Estimated by a model fitted to DFT

Sc(0001)/ZrSi(111) interface | estimated r2SCAN+rVV10 (remark: this method has passed no lab check, and failed one on pairs that react) | W_sep: 3.03 J/m^2
hexagonal TiSe(10-10)/ferroelectric orthorhombic HfO2(110) | estimated r2SCAN+rVV10 (remark: this method failed a lab check: work of separation) | W_sep: 0.88 J/m^2
hexagonal Pt2B(0001)/cubic C(110) | estimated r2SCAN+rVV10 (remark: this method failed a lab check: work of separation) | W_sep: 3.38 J/m^2
cubic LaNi2(110)/rhombohedral PrAlO3(10-14) | estimated r2SCAN+rVV10 (remark: this method failed a lab check: work of separation) | W_sep: 1.8 J/m^2
α-Ta(100)/hexagonal Hf(0001) | estimated r2SCAN+rVV10 | W_sep: 4.05 J/m^2
cubic LiCl(100)/tetragonal Ga2AsP(001) [zincblende (100)] | estimated r2SCAN+rVV10 | W_sep: 0.31 J/m^2
NaCl-type NdTe(100)/fcc Pt(100) | estimated r2SCAN+rVV10 | W_sep: 3.1 J/m^2
cubic KMgF3(100)/orthorhombic Bi2TeO6(010) | estimated r2SCAN+rVV10 | W_sep: 1.14 J/m^2
Ni(001)/CaO(001) interface | estimated r2SCAN+rVV10 (remark: this method failed a lab check: a work of adhesion's change between two substrates) | W_sep: 1.25 J/m^2
tetragonal Cu2ZnSiTe4(110)/monoclinic Pb2O3(10-1) | estimated r2SCAN+rVV10 | W_sep: 0.65 J/m^2
CrB-type TaB(001)/monoclinic CuAl(11-2) | estimated r2SCAN+rVV10 | W_sep: 4.1 J/m^2
P4/mmm Sr2Nb5O9(001) on Pm-3m LaPb3(110) | estimated r2SCAN+rVV10 | W_sep: 1.33 J/m^2
tetragonal MoSi2(110)/cubic GaAs(111)B | estimated r2SCAN+rVV10 (remark: this method failed a lab check: work of separation) | W_sep: 1.65 J/m^2
hexagonal Ta5N6(0001)/orthorhombic Ti6Ge5(110) | estimated r2SCAN+rVV10 | W_sep: 2.66 J/m^2
fcc Pt(100)/L12 ScRh3(110) | estimated r2SCAN+rVV10 | W_sep: 4.74 J/m^2
cubic HfW2(111)/cubic YMg(100) | estimated r2SCAN+rVV10 | W_sep: 3.36 J/m^2
tetragonal Co2B(110)/orthorhombic TaNi3(010) | estimated r2SCAN+rVV10 | W_sep: 5.09 J/m^2
cubic RbCaF3(100)/tetragonal MgF2(101) | estimated r2SCAN+rVV10 | W_sep: 0.99 J/m^2
cubic SrTl(110)/orthorhombic Ge2ON2(110) | estimated r2SCAN+rVV10 (remark: this method failed a lab check: work of separation) | W_sep: 2.41 J/m^2
hexagonal Zr(10-10)/orthorhombic V3B4(001) | estimated r2SCAN+rVV10 | W_sep: 4.61 J/m^2
tetragonal Mo3B2(201)/hexagonal WC(10-10) | estimated r2SCAN+rVV10 | W_sep: 4.84 J/m^2
hexagonal NbN(10-10)/tetragonal TaAs(103) | estimated r2SCAN+rVV10 | W_sep: 1.06 J/m^2
P4/mcc NbTe4(100) on Fm-3m ErSb(100) | estimated r2SCAN+rVV10 | W_sep: 0.6 J/m^2
tetragonal Pb2ZrTiO6(110) [perovskite (100)]/orthorhombic Sr3Sn2O7(100) | estimated r2SCAN+rVV10 | W_sep: 2.81 J/m^2